Crystal, Space group, Functional, Binding energy of the electron polaron [meV]
Zn3(AsO4)2, C2/c, ML-DFT (r2SCAN), 110
YGaZnTeSe₃, P1, ML-r2SCAN+rVV10 and r2SCAN, 27
Cs₃B₁₂H₁₂Br, R-3m, ML-DFT (r2SCAN), 58
InGaAg₂S₄, I-4, ML-DFT (r2SCAN), 14
Ag₂Zn₄Mg₂LiF₁₅, P-1, ML-DFT (r2SCAN), 184
Ba2SrBPO3, I-4, ML-DFT (r2SCAN), 91
ZrNCl, Pmmn, ML-r2SCAN+rVV10 and r2SCAN, 106
Ra₃Zn₃WO₁₄V₂, P321, ML-DFT (r2SCAN), 275